These calculated values have been blurred a little, so none is exact

compound; symmetry; case; theory; remark; result
wurtzite GaN; P63mc; cadmium replacing a gallium atom next to a fluorine atom at an interstitial site; approximate HSE06; "Cd_Ga–F_i(+1) can rearrange into a lower defect; Cd_Ga–F_i can rearrange into a lower defect"; ε(+1/0) − E_V 0.5 eV
rutile SnO2; -; single Nb atom replacing Sn next to Zn substituting for Sn; approximate HSE06; -; equilibrium binding energy at mid-gap 1.36 eV
Sc2O3; Ia-3; interstitial Br atoms [-1], bixbyite; approximate r2SCAN; In r2SCAN a form with the displaced host atom further from the guest, or the host further rearranged, lies up to 1.2 eV below the lowest compact form; migration barrier (in all three dimensions) 1.4 eV
monoclinic ZrO2; -; N replacing an O atom paired with Ti on the Zr site; approximate HSE06; -; -1/-2 level relative to the VBM 4.09 eV
SiC; P63mc; Hf interstitial carrying total charge +4, 4H; approximate HSE06; -; migration barrier (within the (0 0 1) plane) 2.26 eV
θ-Al2O3; C2/m; N at an O site paired with a vacant Al site; approximate HSE06; "N_O–v_Al(-4) may not be converged; N_O–v_Al can rearrange into a lower defect; v_Al(-3) may not be converged"; pair binding energy at total charge -4 -1.23 eV
diamond cubic Si; Fd-3m; Se occupying one Si site next to substitutional N on the Si site; approximate HSE06; -; binding energy (positive if they attract) (between neutral defects) 1.99 eV
MgO; -; B on interstitial sites, q = +3, rock-salt; approximate r2SCAN; -; migration barrier (in all three dimensions) 2.75 eV
zinc-blende GaAs; -; nearest-neighbour configuration of the Ga vacancy and Zn occupying one Ga site; approximate HSE06; "Zn_Ga–v_Ga(0) can rearrange into a lower defect; the host may rearrange around Zn_Ga–v_Ga(0); the host may rearrange around Zn_Ga–v_Ga(-1); Zn_Ga–v_Ga can rearrange into a lower defect"; thermodynamic 0/-1 level above the valence band 0.58 eV
wurtzite AlN; P63mc; complex of Sc at an Al site and the Al vacancy; approximate HSE06; "Sc_Al–v_Al can rearrange into a lower defect; v_Al can rearrange into a lower defect"; binding energy of the pair in charge state -3 0.17 eV
β-Si3N4; P63/m; C on N's site next to Ti on Si's site; approximate HSE06; -; energy lowering upon pairing, C_N(-1) + Ti_Si(-1) → C_N–Ti_Si(-2) -0.98 eV
HfO2; P21/c; N migration by the vacancy mechanism, monoclinic, on O's site, paired with a vacancy of O, charge +1; approximate r2SCAN; -; migration barrier (along [1 -1 0]) 2.29 eV
β-Ga2O3; C2/m; Ca on Ga's site next to Zn on Ga's site; approximate HSE06; -; E_C − ε(-1/-2) 2.43 eV
In0.5Ga0.5As, with In and Ga in alternate (001) planes (the real alloy is mostly random); -; substitutional Si on the In site directly beside Sn at a site normally held by In; approximate HSE06; -; neutral binding energy -0.45 eV
ZnS; -; Cu on the Zn site paired with a Zn vacancy carrying total charge -2, zinc-blende, unpaired electrons: 1; approximate r2SCAN; -; diffusion barrier (in all three dimensions) 1.38 eV
Ru; -; Ag(Ru) diffusing via V(Ru), hcp; approximate r2SCAN; -; migration barrier (in all three dimensions) 2.48 eV